In0.625Al0.125Ga0.25As/AlAs0.0625Sb0.9375 on InP(001) by ML-HSE06 + spin-orbit coupling (remark: this method failed a lab check) => electron barrier from the first layer into the second 0.8 eV
InₓAl₁₋ₓAs (x = 0.9375)/GaAs₁₋ₓSbₓ (x = 0.3125) on In₀.₃₇₅Al₀.₆₂₅As(110) by ML-HSE06 + spin-orbit coupling (remark: this method failed a lab check) => electron barrier from the first layer into the second 0.3 eV
MgSe/InAs₁₋ₓPₓ (x = 0.5) on InP(001) by ML-HSE06 + spin-orbit coupling (remark: this method failed a lab check) => electron barrier from the first layer into the second -1.0 eV
Si₁₋ₓGeₓ (x = 0.28125)/Si₁₋ₓGeₓ (x = 0.59375) on Si₀.₈₇₅Sn₀.₁₂₅(110) by ML-HSE06 + spin-orbit coupling (remark: this method failed a lab check) => electron barrier from the first layer into the second 0.2 eV
In₀.₃₁₂₅Ga₀.₆₈₇₅As₀.₆₈₇₅Sb₀.₃₁₂₅/Zn₀.₃₇₅Cd₀.₆₂₅Se₀.₉₃₇₅Te₀.₀₆₂₅ on GaSb(110) by ML-HSE06 + spin-orbit coupling (remark: this method failed a lab check) => electron barrier from the first layer into the second 0.2 eV
Al₀.₆₂₅Ga₀.₃₇₅N₀.₄₃₇₅P₀.₅₆₂₅/AlₓGa₁₋ₓSb (x = 0.4375) on GaSb(001) by ML-HSE06 + spin-orbit coupling (remark: this method failed a lab check) => electron barrier from the first layer into the second 0.9 eV
Si/Si₁₋ₓGeₓ (x = 0.9375) on Si₀.₇₅Ge₀.₂₅(001) by ML-HSE06 + spin-orbit coupling (remark: this method failed a lab check) => electron barrier from the first layer into the second 0.5 eV
CdS/Hg0.125Mg0.875S0.375Se0.625 on ZnTe(001) by ML-HSE06 + spin-orbit coupling (remark: this method failed a lab check) => electron barrier from the first layer into the second 0.7 eV
GaAs₁₋ₓSbₓ (x = 0.25)/ZnₓMg₁₋ₓSe (x = 0.6875) on MgS(001) by ML-HSE06 + spin-orbit coupling (remark: this method failed a lab check) => electron barrier from the first layer into the second 0.1 eV
Zn0.25Cd0.75S0.5Se0.5/GaAs0.875P0.125 on In0.625Al0.375As(001) by ML-HSE06 + spin-orbit coupling (remark: this method failed a lab check) => electron barrier from the first layer into the second 0.1 eV
Si₀.₇₅Ge₀.₁₂₅Sn₀.₁₂₅/Si₁₋ₓGeₓ (x = 0.21875) on Ge(110) by ML-HSE06 + spin-orbit coupling (remark: this method failed a lab check) => electron barrier from the first layer into the second -0.1 eV
Cd₀.₈₁₂₅Mg₀.₁₈₇₅S₀.₀₆₂₅Te₀.₉₃₇₅/CdₓMg₁₋ₓTe (x = 0.875) on CdTe(001) by ML-HSE06 + spin-orbit coupling (remark: this method failed a lab check) => electron barrier from the first layer into the second 0.0 eV
GaAs₁₋ₓSbₓ (x = 0.3125)/Hg₀.₆₂₅Zn₀.₃₇₅S₀.₇₅Te₀.₂₅ on InP(001) by ML-HSE06 + spin-orbit coupling (remark: this method failed a lab check) => electron barrier from the first layer into the second -0.6 eV
InₓGa₁₋ₓN (x = 0.0625)/In₀.₁₈₇₅Al₀.₅Ga₀.₃₁₂₅N on GaN(0001) by ML-HSE06 + spin-orbit coupling (remark: this method failed a lab check) => electron barrier from the first layer into the second 0.2 eV
InAs/In0.8125Ga0.1875As0.6875P0.3125 on InAs(001) by ML-HSE06 + spin-orbit coupling (remark: this method failed a lab check) => electron barrier from the first layer into the second 0.2 eV
In0.8125Ga0.1875As/AlP0.25Sb0.75 on InP(001) by ML-HSE06 + spin-orbit coupling (remark: this method failed a lab check) => electron barrier from the first layer into the second 1.0 eV